Estimates, from a fitted model

# ML-estimated bandgap [electron volts]; ML-estimated thermal conductivity [W/m·K]; ML-estimated low-frequency dielectric constant; ML-estimated bulk modulus [gigapascals]
SmIn0.75Fe0.25O3 2.8, 2.61, 21.9, 180
MnTi2O5 2.1, 3.70, 21.9, 170
LiSn2Br5 (#140) 3.1, 0.469, 28.3, 18
NaAlSiS4 4.2, 1.87, 7.3, 27
Si0.8Ge0.2Se2 2.3, 1.88, 7.7, 21
Ti0.6Sn0.4NiW0.028O3 (#148) 2.6, 4.22, 18.1, 190
CsBiSb2Te6 0.30, 0.439, 62, 25
EuMg2Sb0.1Bi1.9 0.28, 3.62, 16.2, 35